melt-quenched amorphous Zr0.76Nb0.24O2.12
functional: ML-r2SCAN with HSE06's shift
remark: a learned potential made the glass; this method failed a lab check
predicted band gap energy by the Tauc method: 4.43 eV

Mg2La/N-terminated diamond (110) Schottky junction
functional: ML-r2SCAN with HSE06 band edges
remark: this method failed a lab check
n-SBH: 2.50 eV

orthorhombic TaW2Tc(015) slab in Immm, no. 71
functional: ML-r²SCAN
electron work function: 4.15 eV

orthorhombic SnNb2O6(010) slab in Pnma, no. 62
functional: an ML model of the study of adsorption in HSE06 (starting from r2SCAN's structures)
H2O adsorption energy (HSE06): -0.64 eV